Surrogate-model predictions

## SnSe (100) [Pnma]/Fe3Al2Si3 (001) stack
estimated r2SCAN+rVV10 results
work of separation: 1.55 J/m²

## Ta3B2 (100)/LaSn3 (110) stack
estimated r2SCAN+rVV10 results
work of separation: 2.57 J/m²

## CaAg (001)/Al (100) stack
estimated r2SCAN+rVV10 results
work of separation: 1.85 J/m²

## V2O5 (001)/KAuO2 (011) stack
estimated r2SCAN+rVV10 results
work of separation: 0.52 J/m²

## Cmc21 WP2(021) on Fm-3m TaN(100)
estimated r2SCAN+rVV10 results
work of separation: 2.4 J/m²

## AcH2 (111)/KAuO2 (001) stack
estimated r2SCAN+rVV10 results
remark: this method failed a lab check: work of separation
work of separation: 0.1 J/m²

## BaNb4O6 (001)/Hf2Si (001) stack
estimated r2SCAN+rVV10 results
work of separation: 2.92 J/m²

## Be (0001)/K (110) stack
estimated r2SCAN+rVV10 results
work of separation: 1.16 J/m²